Values estimated by a neural network for real and hypothetical materials:

compound	method	density ρ [g/cc]
amorphous Si73Ta27 oxynitride with 38% N	an ML model of a learned potential	4.18